Surrogate-model predictions

formula  method  W$_{sep}$ [J/m2]
P-3m1 MgBr2(0001) on F-43m AlP(100)  ML-predicted r2SCAN+rVV10  0.2
face-centered cubic Au(110)/cubic TbHg(110)  ML-predicted r2SCAN+rVV10  2.86
cubic ZnGa$_{2}$O$_{4}$(110)/orthorhombic SrN$_{6}$(011)  ML-predicted r2SCAN+rVV10  1.13
tetragonal Zr$_{5}$Te$_{4}$(110)/full-Heusler Co$_{2}$FeAl(100)  ML-predicted r2SCAN+rVV10  2.14